Surrogate-model predictions

[estimated r2SCAN+rVV10] Os (0001)/Fe2P-structured Pd2Si (10−11) (remark: this method has passed no lab check, and failed one on pairs that react): ideal work of separation (W_sep) = 3.6 J/m²
[estimated r2SCAN+rVV10] Mn2Au (001)/SrMg (100): separation work = 2.29 J/m²
[estimated r2SCAN+rVV10] In (101)/Ta-terminated TaN (10−11) (tungsten carbide type) (remark: this method has passed no lab check, and failed one on pairs that react): ideal work of separation (W_sep) = 2.84 J/m²
[estimated r2SCAN+rVV10] cubic La (111)/Zr3O (0001): separation work = 2.56 J/m²
[estimated r2SCAN+rVV10] Os (0001)/ZnSnF6 (01-12) (remark: this method failed a lab check: work of separation): separation work = 0.71 J/m²
[estimated r2SCAN+rVV10] Co2B (101)/TmIn3 (111): separation work = 2.95 J/m²
[estimated r2SCAN+rVV10] Mo2N (101)/AlSb (110) (remark: this method failed a lab check: work of separation): separation work = 3.2 J/m²
[estimated r2SCAN+rVV10] ZrRu (100)/PrPt2 (111): separation work = 3.88 J/m²
[estimated r2SCAN+rVV10] WB (112)/Cu (111): separation work = 3.45 J/m²
[estimated r2SCAN+rVV10] NdS (100)/Ni3S2 (10-11): separation work = 1.91 J/m²
[estimated r2SCAN+rVV10] Pt (100)/Ca4Al6O13 (100) (remark: this method failed a lab check: work of separation): separation work = 1.02 J/m²
[estimated r2SCAN+rVV10] Cmcm ScSi(001) on Pa-3 PdAs2(110): separation work = 1.94 J/m²